{"formula": "MgS/Zn0.125Cd0.4375Mg0.4375S on GaAs(001)", "xc": "ML-HSE06+SOC", "remark": "this method failed a lab check", "hole barrier from the first layer into the second [eV]": -0.62}
{"formula": "NOBr", "sg": "No. 62", "case": "Br_i migration, ion charge: 1, path: the easiest", "xc": "ML-r2SCAN on a learned potential's paths", "migration barrier [eV]": 0.38}
{"formula": "β-(AlxIn1−x)2O3 (x = 0.75)/β-Ga2O3 heterojunction, coherently strained to (001)-oriented β-AlGaO3", "xc": "an ML model of a dielectric-dependent hybrid+SOC", "remark": "this method failed a lab check", "electron barrier from the first layer into the second [eV]": -0.75}
{"formula": "TlZr3N5", "sg": "C2/m", "xc": "ML-DFT-r2SCAN", "predicted band gap [eV]": 1.23}